A fitted model's guesses for real and hypothetical materials (not calculations):

With ML-LDA, we obtain for Sc8CdCu7Pd8 [F-43m] a shear modulus of 34.9 GPa.